Values estimated by a neural network (not calculations).

[ML-r2SCAN meta-GGA] Mn2ZrCd [P4/mmm]: transport spin polarization P_t = 40 %
[ML-r2SCAN meta-GGA] Y6Cu2Si6Ni6Ag3 [P-4m2]: transport spin polarization P_t = 18 %
[ML-r²SCAN+rVV10] SnCoNiCuS4 [P-42_1m]: transport spin polarization P_t = 30 %
[ML-r2SCAN meta-GGA] Au6Pd9Ni5Ti10 [P1]: transport spin polarization P_t = -3 %